Note: every value here is a machine-learned estimate of the named method's result; none was calculated or measured. Some random noise has been added.

The value we adopt for the estimated r2SCAN+rVV10 relaxed adhesion energy (work per area to split the interface, minimized over which surface keeps the impurity) of the Sb(0001)/LaGaO3(120) interface with 6.1 fluorine atoms per square nanometre (remark: this method failed a lab check: a work of adhesion's change between two substrates) is about 1.0 J/m^2.
Evaluating the relaxed work of separation (impurity left on the energetically preferred surface) for Pt(111) deposited over 3.7 atoms/nm² of fluorine on WO3(001) (remark: not checked against measurements) with estimated r2SCAN gives about 0.7 J/m^2.
For MgF2(100) covered first with 1.3e15 fluorine atoms per square centimetre and then with Ga(010) (remark: this method failed a lab check: a work of adhesion's change between two substrates), estimated r2SCAN+rVV10 gives the relaxed adhesion energy (work per area to split the interface, minimized over which surface keeps the impurity) as about 0.4 J/m^2.
Here the work of separation after relaxation for Rh(111) deposited over chlorine at 0.67 monolayer coverage on IrO2(101) (remark: this method has passed no lab check, and failed one on pairs that react) is given by estimated r2SCAN+rVV10 as about 0.9 J/m^2.
Note that the estimated r2SCAN+rVV10 relaxed work of separation for the Mo(110)/La2SiO5(-101) boundary decorated with phosphorus at 0.48 monolayer coverage (remark: this method failed a lab check: a work of adhesion's change between two substrates) is 0.6 J/m^2.
For reference, the estimated r2SCAN+rVV10 relaxed work of separation (cost per unit area of detaching the film, with the impurity on the more favourable face) for Cd(0001) in contact with BaWO4(001) across an interface containing 3.2e14 atoms/cm² of zirconium (remark: this method failed a lab check: a work of adhesion's change between two substrates) is 0.8 J/m^2.
Turning to an interface holding boron at a coverage of 0.10 ML between Cu(111) and ZrO2-terminated BaZrO3(001) (remark: not checked against measurements), the estimated r2SCAN relaxed work of separation (impurity left on the energetically preferred surface) amounts to 1.6 J/m^2.
We consider the interface between W(110) and rock salt-structured TaN(001) containing an amount of boron equivalent to 0.57 ML (remark: not checked against measurements), for which the estimated r2SCAN relaxed separation work (lower of the values for leaving the impurity on the film or on the substrate) is 3.4 J/m^2.
[estimated r2SCAN+rVV10] The relaxed separation work for an interface holding a sheet density of 3.3e14 oxygen atoms per cm² between Pd(111) and Ta2C(01-12) (remark: this method has passed no lab check, and failed one on pairs that react) is 2.5 J/m^2.
In estimated r2SCAN+rVV10, the relaxed film-substrate work of separation associated with RuAl(110) deposited over 3.9e14 atoms/cm² of carbon on MoB(112) (remark: this method has passed no lab check, and failed one on pairs that react) is 4.1 J/m^2.
The estimated r2SCAN+rVV10 prediction for the relaxed work of separation (cost per unit area of detaching the film, with the impurity on the more favourable face) of the Bi(0001)/YB6(111) interface after the addition of 8.7 nitrogen atoms per square nanometre (remark: this method has passed no lab check, and failed one on pairs that react) is 0.6 J/m^2.
At the estimated r2SCAN+rVV10 level, the relaxed film-substrate work of separation for TiO2-terminated BaTiO3(001) covered first with an amount of nitrogen equivalent to 0.50 ML and then with Cd(0001) (remark: this method failed a lab check: a work of adhesion's change between two substrates) is 0.43 J/m^2.
